Machine-learning estimates, not calculations

| compound | symmetry | system | theory | result |
|---|---|---|---|---|
| diamond-cubic Ge | Fd-3m | Ga on Ge's site next to Te on Ge's site | surrogate HSE06 | binding energy (positive if they attract) (between neutral defects) 1.58 eV |
| β-Ga2O3 | - | Se at a site normally held by O immediately neighbouring one Co atom in an interstitial position | estimated HSE06 | binding energy for E_F pinned at mid-gap 0 eV |
| β-Si3N4 | - | first-neighbour pair formed by Ti substituting for Si and one N atom in an interstitial position | ML-estimated HSE06 | pair binding energy (Ti_Si(-1) + N_i(-2) → Ti_Si–N_i(-3)) 0.77 eV |
| 2H-WS2 | P63/mmc | N atom occupying a S site paired with substitutional Se on the S sublattice | estimated HSE06 | binding energy (positive if they attract) (N_S(-1) + Se_S(0) → N_S–Se_S(-1)) 0.04 eV |
| sinoite (Si2N2O) | - | nearest-neighbour configuration of the Cl_O substitutional defect and an extra F atom between lattice sites | ML-estimated HSE06 | complex binding energy for total charge +1 0.82 eV |
| ZB InP | - | Cl on P's site next to Si on P's site | estimated HSE06 | binding energy (positive if they attract) (Cl_P(+2) + Si_P(-1) → Cl_P–Si_P(+1)) 0.55 eV |
| rutile (TiO2) | - | F on O's site next to Mo on Ti's site | estimated HSE06 | energy lowering upon pairing, F_O(+1) + Mo_Ti(0) → F_O–Mo_Ti(+1) -0.03 eV |
| monoclinic HfO2 | P21/c | Li_i defect and the N interstitial side by side | ML-estimated HSE06 | pair binding energy for a Fermi level at the host's own trapped hole's level -0.15 eV |
| alpha-quartz SiO2 | P3221 | single Ge atom replacing Si as a nearest neighbour of Na substituting for Si | surrogate HSE06 | binding energy (Fermi level at the valence band's top) 0.44 eV |
| bixbyite Y2O3 | - | Al on Y's site next to P on Y's site | ML-estimated HSE06 | reaction energy gain for Al_Y(0) + P_Y(-2) → Al_Y–P_Y(-2) 0.68 eV |
| diamond | - | complex of silicon substituting for carbon and a sodium interstitial | surrogate HSE06 | binding energy for Si_C(0) + Na_i(+1) → Si_C–Na_i(+1) -0.18 eV |
| hexagonal La2O3 | - | C_La-Si_La pair | estimated HSE06 | defect-pair binding energy for C_La(+4) + Si_La(+1) → C_La–Si_La(+5) 0.71 eV |